Estimated by a model fitted to DFT

1. hexagonal PtSn (10-10) covered by tetragonal VNi3 (101): estimated r2SCAN+rVV10 work of separation W_sep 3.38 J/m2
2. P63/mmc Ho(10-10) on Pm-3m NdCd(110): estimated r2SCAN+rVV10 work of separation W_sep 2.16 J/m2
3. rhombohedral Al4C3 (0001) covered by cubic ScAl3 (111): estimated r2SCAN+rVV10 (remark: this method failed a lab check: work of separation) work of separation W_sep 1.17 J/m2
4. Ga2O3 (010) (β-gallia type) with a Sc (0001) overlayer: estimated r2SCAN+rVV10 (remark: this method failed a lab check: a work of adhesion's change between two substrates) work of separation W_sep 4.22 J/m2
5. orthorhombic PdSe2 (001) covered by bcc Nb (110): estimated r2SCAN+rVV10 (remark: this method failed a lab check: work of separation) work of separation W_sep 2.85 J/m2
6. hexagonal TiB2 (0001) covered by orthorhombic Cu3Ge (001): estimated r2SCAN+rVV10 work of separation W_sep 4.37 J/m2
7. cubic CdSe (110) covered by monoclinic CuAl (11-2): estimated r2SCAN+rVV10 (remark: this method failed a lab check: work of separation) work of separation W_sep 1.14 J/m2
8. tetragonal Ba4Sb2O (001) covered by orthorhombic Ru4Si3 (001): estimated r2SCAN+rVV10 (remark: this method failed a lab check: work of separation) work of separation W_sep 1.43 J/m2
9. P-31c Ti3O(0001) on R-3m PdCoO2(0001): estimated r2SCAN+rVV10 work of separation W_sep 7.8 J/m2
10. cubic GaN (110) covered by cubic Sc3InN (100): estimated r2SCAN+rVV10 (remark: this method failed a lab check: work of separation) work of separation W_sep 2.94 J/m2
11. D022 NbGa3 (112) covered by cubic ZrMo2 (100): estimated r2SCAN+rVV10 work of separation W_sep 4.18 J/m2
12. cubic PbSe (100) covered by cubic LuRh2 (110): estimated r2SCAN+rVV10 (remark: this method failed a lab check: work of separation) work of separation W_sep 1.91 J/m2
13. tetragonal NbPd3 (112) covered by D022 NbGa3 (101): estimated r2SCAN+rVV10 work of separation W_sep 3.61 J/m2
14. Fd-3m ZrW2(110) on P63/mmc V2GaC(0001): estimated r2SCAN+rVV10 work of separation W_sep 4.83 J/m2
15. tetragonal Ta5Ge3 (110) covered by WC-type ZrTe (10-11): estimated r2SCAN+rVV10 work of separation W_sep 3 J/m2
16. cubic LaSn3 (110) covered by cubic YIr2 (111): estimated r2SCAN+rVV10 work of separation W_sep 3.25 J/m2
17. Fm-3m Co2MnSi(110) on F-43m LiZnN(110): estimated r2SCAN+rVV10 (remark: this method failed a lab check: work of separation) work of separation W_sep 2.03 J/m2
18. orthorhombic SrCaSi (100) covered by bcc Ta (110): estimated r2SCAN+rVV10 (remark: this method failed a lab check: work of separation) work of separation W_sep 1.41 J/m2
19. orthorhombic ScGe (111) covered by D03 LaMg3 (100): estimated r2SCAN+rVV10 work of separation W_sep 1.58 J/m2
20. β-PbF2 (111) covered by orthorhombic Co2Si (001): estimated r2SCAN+rVV10 (remark: this method failed a lab check: work of separation) work of separation W_sep 0.85 J/m2
21. cubic ZnS (100) covered by hexagonal Hf5Ge3 (10-10): estimated r2SCAN+rVV10 (remark: this method failed a lab check: work of separation) work of separation W_sep 2.39 J/m2
22. I4/mmm TiAl3(001) on I-4 ZnGa2Te4(100): estimated r2SCAN+rVV10 (remark: this method failed a lab check: work of separation) work of separation W_sep 1.28 J/m2
23. P41212 MgAs4(100) on Ibam SiS2(010): estimated r2SCAN+rVV10 work of separation W_sep 0.21 J/m2
24. ZrO2 (−111) (baddeleyite type) with a Ti (0001) overlayer: estimated r2SCAN+rVV10 (remark: this method failed a lab check: a work of adhesion's change between two substrates) work of separation W_sep 2.57 J/m2